Machine-learning estimates, not calculations

| crystal | symmetry | case | method | result |
|---|---|---|---|---|
| monoclinic ZrO2 | P21/c | Sr atom occupying a Zr site next to an extra, interstitial Fe atom | surrogate HSE06 | reaction energy gain for Sr_Zr(-2) + Fe_i(0) → Sr_Zr–Fe_i(-2) 0.33 eV |
| hexagonal La2O3 | - | nearest-neighbor pair of a N atom occupying an O site and a Ca_La substitution | surrogate HSE06 | pair binding energy (Ca_La(-1) + N_O(+3) → Ca_La–N_O(+2)) 1 eV |
| wurtzite AlN | - | Fe_Al-Fe_Al pair | surrogate HSE06 | neutral complex dissociation energy 0.2 eV |
| 3C-SiC | - | Al_Si-Be_i complex | estimated HSE06 | binding energy with pair and constituents neutral 3.25 eV |
| hafnon (HfSiO4) | - | O vacancy beside C substituting for Hf | surrogate HSE06 | binding energy associated with C_Hf(-3) + v_O(0) → C_Hf–v_O(-3) 1.91 eV |
| cubic In2O3 | - | one F atom in an interstitial position as a nearest neighbour of substitutional B on the In site | ML-predicted HSE06 | binding energy (positive if they attract) (B_In(0) + F_i(0) → B_In–F_i(0)) 0.83 eV |
| α-quartz SiO2 | - | nearest-neighbour configuration of S at a site normally held by O and the Zn_Si substitutional defect | estimated HSE06 | binding energy of the -1 complex 2.37 eV |
| rhombohedral LaAlO3 | R-3c | Si-on-Al substitution and Sc occupying one La site on neighbouring sites | surrogate HSE06 | fixed-charge binding energy for Sc_La(+1) + Si_Al(+1) → Sc_La–Si_Al(+2) -0.07 eV |
| wurtzite GaN | P63mc | Na_Ga-N_i pair | ML-predicted HSE06 | binding energy (attraction positive) for Na_Ga(-1) + N_i(+1) → Na_Ga–N_i(0) 2.23 eV |
| romarchite (SnO) | - | nearest-neighbor pair of interstitial Mn and a Cd_Sn substitution | ML-estimated HSE06 | binding energy with pair and constituents neutral 1.78 eV |
| monoclinic HfO2 | P21/c | carbon at an oxygen site next to tungsten substituting for hafnium | ML-predicted HSE06 | binding energy (positive if they attract) (C_O(-1) + W_Hf(+1) → C_O–W_Hf(0)) 2.81 eV |
| fluorite CaF2 | - | complex of antimony at a calcium site and a missing calcium atom | surrogate HSE06 | binding energy for Sb_Ca(-1) + v_Ca(-2) → Sb_Ca–v_Ca(-3) -0.47 eV |
| zinc-blende SiGe | - | Zn substituting for Si beside a Bi atom occupying a Si site, an ordered alloy | ML-predicted HSE06 | fixed-charge binding energy for Bi_Si(+1) + Zn_Si(-2) → Bi_Si–Zn_Si(-1) 0.62 eV |
| sphalerite ZnTe | - | Si_Zn-Mn_i complex | ML-HSE06 | pair binding energy at total charge +1 0.95 eV |
| alpha-Al2O3 | R-3c | fluorine replacing an oxygen atom next to tellurium in place of one oxygen atom | ML-estimated HSE06 | binding energy (positive if they attract) (F_O(-1) + Te_O(0) + 2 e⁻ → F_O–Te_O(-3)) 1.39 eV |
| zinc-blende GaAs | F-43m | substitutional C on the As site immediately neighbouring a single Sc atom replacing Ga | surrogate HSE06 | binding energy with pair and constituents neutral 0.19 eV |
| cubic Sc2O3 | Ia-3 | one Co atom in an interstitial position as a nearest neighbour of one Li atom in an interstitial position | estimated HSE06 | binding energy (attraction positive) for Co_i(-1) + Li_i(-1) → Co_i–Li_i(-2) 0.25 eV |
| cubic BN | - | nearest-neighbour configuration of a single Na atom replacing B and an extra Cl atom between lattice sites | ML-predicted HSE06 | charge-conserving binding energy for Na_B(-2) + Cl_i(+1) → Na_B–Cl_i(-1) 2.87 eV |
| sinoite (Si2N2O) | - | Y on Si's site next to interstitial H | ML-estimated HSE06 | binding energy for Y_Si(-1) + H_i(+1) → Y_Si–H_i(0) 1.81 eV |
| 2H-WSe2 | P63/mmc | Mg_W-V_Se complex | estimated HSE06 | complex binding energy, Mg_W(-2) + v_Se(0) → Mg_W–v_Se(-2) 0.63 eV |
| cubic diamond (C) | - | S atom occupying a C site next to interstitial F | ML-HSE06 | equilibrium binding energy at the conduction band's bottom 0.94 eV |
| 2H-MoS2 | P63/mmc | nearest-neighbour pair of Y at a site normally held by Mo and a single Te atom replacing S | ML-estimated HSE06 | binding energy with the Fermi level at the conduction band's bottom 0.08 eV |
| wurtzite ZnO | #186 | complex formed by Cu replacing Zn and vanadium at an interstitial site | surrogate HSE06 | Eb for neutral pair from neutral constituents (positive = bound) 1.08 eV |
| diamond cubic Si | - | interstitial Cr with an extra Ni atom between lattice sites as its nearest neighbour | estimated HSE06 | reaction energy gain for Cr_i(+1) + Ni_i(0) → Cr_i–Ni_i(+1) 0.22 eV |
| zinc-blende InP | - | substitutional yttrium on the indium sublattice beside a tin atom occupying an indium site | estimated HSE06 | binding energy (positive if they attract) (between neutral defects) 0 eV |
| rock-salt MgO | - | Cu_Mg-Co_i complex | estimated HSE06 | neutral-state association energy 2.93 eV |
| β-Si3N4 | P63/m | N monovacancy with Ga substituting for Si as its nearest neighbour | estimated HSE06 | binding energy (positive if they attract) (Fermi level at mid-gap) 1.72 eV |
| C-type Y2O3 | - | Ba_Y-P_Y complex | ML-HSE06 | complex binding energy for total charge +3 0.75 eV |
| HfZrO4 | Pc | Ag on Hf's site next to Al on Hf's site, an ordered alloy | ML-predicted HSE06 | binding energy of the pair in charge state -4 -0.01 eV |
| zircon-type ZrSiO4 | - | Te on O's site next to Zr on O's site | surrogate HSE06 | binding energy (positive if they attract) (Te_O(+2) + Zr_O(+4) → Te_O–Zr_O(+6)) 1.2 eV |
| Ge-I | - | Sn_Ge-F_i pair | ML-HSE06 | complex binding energy, Sn_Ge(0) + F_i(-1) → Sn_Ge–F_i(-1) -0.01 eV |
| ceria (CeO2) | Fm-3m | Al on Ce's site next to C on O's site | ML-predicted HSE06 | binding energy (Fermi level at mid-gap) 2.72 eV |